Estimates for ideal, clean interfaces

- R-3c Ga2O3(10-11) on Cmcm CaSO4(010): ML-r²SCAN+rVV10 ideal work of separation (W_sep) 0.56 J/m²